the CaIn$_2$P$_2$(0001) (P6$_3$/mmc)/BaTiO$_3$(110) (P4mm) heterointerface was studied in ML-r²SCAN+rVV10 with HSE06 band edges, where its E$_c$(CaIn$_2$P$_2$) - E$_c$(BaTiO$_3$) equals 1.04 eV.
the Cs$_2$SnCl$_6$(100) (Fm-3m)/Ba$_2$PbO$_4$(001) (I4/mmm) heterointerface was studied in ML-r²SCAN+rVV10 with HSE06 band edges, where its E$_c$(Cs$_2$SnCl$_6$) - E$_c$(Ba$_2$PbO$_4$) equals -0.49 eV.
Within ML-r²SCAN+rVV10 with HSE06 band edges, Fd-3m MgAl2O4(111) on Pm-3m RbPbBr3(110) is found to have an E$_c$(MgAl$_2$O$_4$) - E$_c$(RbPbBr$_3$) of 3.80 eV.
the As$_2$Te$_3$(201) (C2/m)/BiOF(001) (P4/nmm) heterointerface, fit 2 was studied in ML-r²SCAN+rVV10 with HSE06 band edges, where its E$_c$(As$_2$Te$_3$) - E$_c$(BiOF) equals -1.17 eV.